Output of a DFT surrogate.

Calculations on the cubic cesium lead chloride (110)/orthorhombic lithium triborate (100) heterointerface with ML-r2SCAN+rVV10 with HSE06 band edges yield a valence offset (film less substrate) of 3.9 eV. With ML-r2SCAN+rVV10 with HSE06 band edges, we obtain for palladium(111) on SnO2-terminated barium stannate (001) an electron barrier of 0.6 eV. Calculations on the (001) surface of ZnGaAlO4 in Imma with ML-r2SCAN meta-GGA yield an ionization energy of 6.5 eV. Calculations on Sr3Ga2S6 in I4/mmm with ML-r2SCAN meta-GGA yield a bulk modulus of 56 GPa. Calculations on the (110) surface of Cu2Mn3O8 in P4332 with ML-r2SCAN+U yield an ionization energy of 6.8 eV. With ML-r2SCAN+rVV10, we obtain for CsRbGa4Se2Br22 in P2_1/c a predicted band gap of 2.5 eV. With ML-HSE06 hybrid DFT, we obtain for calcium tellurate in P2/c (remark: without LO-TO splitting) a top optical phonon of 813 cm-1. Calculations on a single Hg ↔ Se site swap in mercury selenide in P6_422 (charge: 0) with ML-r2SCAN+rVV10 yield an energy to exchange two nearby atoms of 2.3 eV. With ML-r2SCAN with HSE06 band edges, we obtain for Pd5B2 on AlN(0001) (remark: this method failed a lab check) an electron barrier of 2.9 eV. With ML-r2SCAN meta-GGA, we obtain for melt-quenched amorphous Si47Ge21Se32 (remark: a learned potential made the glass) a static dielectric constant of 13. Calculations on ZnO/In0.1875Al0.8125N on ZnO(0001) with ML-HSE06 with spin–orbit coupling (remark: this method failed a lab check) yield a hole barrier from the first layer into the second of 0.4 eV. With ML-r2SCAN meta-GGA, we obtain for the (0001) surface of Y2Mn3Ga in R-3m a surface energy of 1.4 J/m2. With ML-r2SCAN+rVV10, we obtain for melt-quenched amorphous 68.4GeO2-22.4Al2O3-9.2Ga2O3 (mol%) (remark: a learned potential made the glass) a Young's modulus of 88 GPa. Calculations on the junction between In0.375Ga0.625As0.875Sb0.125 and Al0.4375In0.5625As, strained to InP (001) with ML-HSE06 with spin–orbit coupling (remark: this method failed a lab check) yield an electron barrier from the first layer into the second of 0.4 eV. Calculations on CuNi9Ga2 in P4/mmm with ML-r2SCAN meta-GGA yield a predicted band gap of 0.0 eV. Calculations on Ta8Mn2Zn6Fe3Pt2 in P4/mmm with ML-r2SCAN meta-GGA yield a shear modulus of 80 GPa.